Predictions of a model fitted to DFT for possibly hypothetical materials.

crystal; space group; theory; ρ [g/cc]
tetragonal MgGa₂Te₄; I4̄, tetragonal; ML-r²SCAN+rVV10; 5.03
orthorhombic CaY₂Be₂P₄ON₁₀; Cmm2, orthorhombic; ML-DFT (r2SCAN); 3.92